Estimates, from a fitted model

# ML-estimated melting temperature T_m [K]
Cr4P3 | 1600
In₄Fe₃O₁₀ | 1900
Si₂Bi | 860
CaAu₁₁ | 1300
As₇.₈Sb₀.₂S₈.₁ | 600
F2 (P63/mmc) | 76
Pt₃Sb₂Yb₂ | 1700
Ca₂Ta₂Co₂Mo₃O₁₆ | 1600
Al₂Ag₂Te₃Se | 1100
MgSi₂ | 1100
La₃Ta₂AlO₁₁ | 2100
Gd3NO3 | 2300
AlHg (R-3m) | 570
CuSb₂Se₃I | 740
Tl3LaBr6 | 750
Yb₈Ge₃ | 1300
Tl₂SeBr₆ | 680
TiAg₂ZnO₄ | 1400
Br₃Ca₃P | 1500
Zr₃Pd₄ | 1600
Rb₆CdGe₂Br₆Cl₆ | 680
ErZnCo | 1100
Eu₇Pt₃ | 1300
SbTeCl | 670
Y₂SiBr₄Cl₆ | 600
Rb₆Cr₂CoTe₇ | 980
ZnPb₂F₆ | 980
Tb4Bi3 | 2000
CaSe₂ | 1400
Al₄SrNi | 1300
Zr₀.₉₂Er₀.₀₈Br₃.₂₃ | 830
Cs₃RhBr₆ | 820